Rough figures, taken from calculations and perturbed at random

* beta-Ga2O3 (C2/m), Ge_Ga-O_i complex: approximate HSE06 pair binding energy for a Fermi level at the conduction band's bottom 0.88 eV
* α-Al2O3, first-neighbour pair formed by C at a site normally held by O and substitutional F on the O site: approximate HSE06 energy released by the reaction C_O(+1) + F_O(+1) → C_O–F_O(+2) -0.47 eV
* α-quartz SiO2, B at a Si site next to substitutional F on the O sublattice: approximate HSE06 complex binding energy with E_F at the valence band's top 1.05 eV
* m-HfO2, vacancy of O next to a vacancy of O: approximate HSE06 binding energy (positive if they attract) (v_O(-2) + v_O(-1) → v_O–v_O(-3)) 0.59 eV
* wurtzite GaN (P63mc), substitutional phosphorus on the nitrogen sublattice paired with a vacant nitrogen site: approximate HSE06 binding energy (positive if they attract) (between neutral defects) 0.42 eV
* zinc-blende GaP, O on the P site next to Si replacing a Ga atom: approximate HSE06 (remark: O_P–Si_Ga(-2) has rearranged away from the named sites) 0/-2 level, VBM-referenced 2.08 eV
* hexagonal La2O3 (P-3m1), complex of N in place of one O atom and an Y atom occupying a La site: approximate HSE06 (remark: the host may rearrange around N_O–Y_La(+5); N_O–Y_La(+5) may not be converged; the host may rearrange around N_O(+7); N_O(+7) may not be converged) binding energy (positive if they attract) (Fermi level at the host's own trapped hole's level) -0.38 eV
* zinc-blende ZnSe, Se vacancy: approximate HSE06 (+2/0) level measured from the valence band maximum 1.13 eV
* silicon, Ni_i interstitial: approximate HSE06 (remark: at or just beyond a band edge in HSE06) E_C − ε(+1/0) 1.6 eV
* wurtzite AlN, Ge_Al substitutional defect in the first coordination shell of C occupying one N site: approximate HSE06 binding energy of the 0 complex 1.69 eV
* 2H-WSe2, nearest-neighbor pair of a H interstitial and Cl at a Se site: approximate HSE06 +1/0 level, VBM-referenced 0.65 eV
* 4H-SiC (P63mc), complex of Be at a Si site and an extra, interstitial H atom: approximate HSE06 binding energy in the neutral charge state 4.26 eV